Within ML-r²SCAN, a-Se<sub>40</sub>S<sub>40</sub>Sb<sub>20</sub> (remark: a learned potential made the glass) is found to have a static dielectric constant of 13.4.